ML-DFT-r2SCAN gives Na3AmAl4TeO12 (space group P-1) a low-frequency dielectric constant of 10.8.
ML-DFT-r2SCAN gives Bi2ZnRuO6 (space group P21/c) (remark: without LO-TO splitting) an ω_max(Γ) of 621 cm-1.
ML-DFT-r2SCAN predicts that rhombohedral PbBi2MgO6 (space group R3) has a formation energy from the elements of -1.49 eV atom⁻¹.
ML-B3LYP gives tetragonal spinel Zn2GeO4 (remark: without LO-TO splitting) an ω_max(Γ) of 717 cm-1.
ML-DFT-HSE06 gives monoclinic CsRbLiCoH6 (space group Pc) an estimated band-gap energy of 4.22 eV.
ML-r2SCAN+rVV10 with HSE06 band edges predicts that monolayer GeS on Ru(0001) (remark: this method failed a lab check) has an n-type Schottky barrier of 0.87 eV.
ML-DD-r2SCANH with spin-orbit coupling gives orthorhombic Mg5Si3Mo2C4N6 (space group Imm2) an estimated band-gap energy of 0.92 eV.
ML-DFT-HSE06 predicts that orthorhombic Al2TiO5 (space group Pbam) has a formation energy from the elements of -3.13 eV atom⁻¹.
ML-r2SCAN+rVV10 gives cubic Ir (100) grown on orthorhombic CaNb2O4 (100), fit 2 (remark: this method failed a lab check) an interfacial work of separation of 2.43 J m⁻².
ML-DFT-r2SCAN predicts that monoclinic CoMn2Ge2S8 (space group C2/m) (remark: without LO-TO splitting) has an ω_max(Γ) of 369 cm-1.
ML-DFT-r2SCAN predicts that Al2Si2O7 (space group C2/m) (remark: without LO-TO splitting) has an ω_max(Γ) of 1184 cm-1.
ML-DFT-r2SCAN predicts that tetragonal Co3SnPd4 (space group P4mm) has a formation energy from the elements of -0.11 eV atom⁻¹.
ML-DFT-r2SCAN predicts that a pair of Te_Pd and Pd_Te antisite defects in tetragonal HgTe5Pd11 (space group I41md) (charge: 0) has a formation energy of a pair of neighbouring anti-site defects of 1.95 eV.
ML-DFT-r2SCAN predicts that Ti2ZnSi (space group P21/m) has a plasma energy of 3.57 eV.
ML-r2SCAN+rVV10 with HSE06 band edges predicts that monoclinic TaSb2 (20-1)/orthorhombic CaSc2O4 (001) (remark: this method failed a lab check) has an n-type Schottky barrier of 1.91 eV.
ML-r2SCAN+rVV10 predicts that bilayer VF4 (remark: this method failed a lab check) has a work of adhesion of 0.268 J m⁻².